Predictions of a model fitted to DFT for materials that may not exist (not first-principles results)

crystal  space group  case  theory  remark  result
BaSr3Ag  Pm-3m  -  ML-r2SCAN  -  ωp 2.44 eV
non-crystalline Si₀.₉₆Sc₀.₀₄Ox  -  -  an ML model of a learned potential  -  dens. 2.21 g/cm3
amorphous Al84Zr11Zn5 oxide  -  -  ML-r2SCAN with HSE06's shift  a learned potential made the glass; this method failed a lab check  predicted band gap energy by the Tauc method 5.58 eV
cubic zinc sulfide (110)/Ba₃GeO (010) junction  -  -  ML-r2SCAN+rVV10 with HSE06 band edges  -  valence band lineup (film measured from the substrate) -2.59 eV
KSiAsO₆  C2/c  -  ML-r2SCAN  -  effective mass (holes) 6.4 m_e
Cu₂PtPd₆  P4₂/mnm  -  ML-r2SCAN  -  B0 189 GPa
K4OBr2  I4/mmm  -  ML-r2SCAN+rVV10  without LO-TO splitting  top zone-centre optical mode 290 cm-1
TaSr₂N₃  C2/c  Nb_Ta  ML-HSE06  further charges may be stable  trap level Et − Ev (0/-1) 3.41 eV